# Neural-network predictions for possibly hypothetical materials

[ML-DFT (r2SCAN)] W3NiScO10 (C2/m): static k value = 27.0
[ML-r2SCAN with HSE06 band edges] GdZnBi2NO5 (C2/m), V on Bi's site (remark: further charges may be stable): (0/-1) acceptor level above the valence band = 2.15 eV